Approximate values from a learned model

ML-r2SCAN+rVV10 shifted to the HSE06 gap run on Ge16H12Br3NO2 (P-1) finished: refractive index at 589 nm = 2.99
ML-r2SCAN+U shifted to the HSE06 gap run on Na5Mn2C2O14P2 (Pm) finished: refractive index at 589 nm = 1.61
ML-r2SCAN+rVV10 shifted to the HSE06 gap run on AgTl3I5 (P-62c) finished: refractive index at 589 nm = 2.67
ML-r2SCAN+rVV10 shifted to the HSE06 gap run on Sr2Ba2P2BrCl (Amm2) finished: refractive index at 589 nm = 2.69
ML-r2SCAN shifted to the HSE06 gap run on CsH3As4O12 (P1) finished: refractive index at 589 nm = 1.68
ML-r2SCAN shifted to the HSE06 gap run on HgCaOS (P6_3mc) finished: refractive index at 589 nm = 2.50
ML-r2SCAN+rVV10 shifted to the HSE06 gap run on CuBrF (Pmmn) finished: refractive index at 589 nm = 2.29
ML-r2SCAN+rVV10 shifted to the HSE06 gap run on CrGeCl3 (Cmcm) finished: refractive index at 589 nm = 2.48
ML-r2SCAN+rVV10 shifted to the HSE06 gap run on MgTlCsCl6 (P312) finished: refractive index at 589 nm = 1.75
ML-r2SCAN+rVV10 shifted to the HSE06 gap run on GeH3Cl (P2_1/c) finished: refractive index at 589 nm = 1.75
ML-r2SCAN+rVV10 shifted to the HSE06 gap run on K3Rb2Ge5Bi4Sb (C2/m) finished: refractive index at 589 nm = 4.26
ML-r2SCAN shifted to the HSE06 gap run on Y8Bi16BrCl7O32 (P-1) finished: refractive index at 589 nm = 2.25
ML-r2SCAN+rVV10 shifted to the HSE06 gap run on SbP3Se9 (Cc) finished: refractive index at 589 nm = 3.47
ML-r2SCAN+U shifted to the HSE06 gap run on MoFeF6 (Imma) finished: refractive index at 589 nm = 1.65
ML-r2SCAN shifted to the HSE06 gap run on Hg3Mg15Ge7O32 (P2/m) finished: refractive index at 589 nm = 1.89
ML-r2SCAN+U+rVV10 shifted to the HSE06 gap run on CoKRbCl4 (P2_1/m) finished: refractive index at 589 nm = 1.65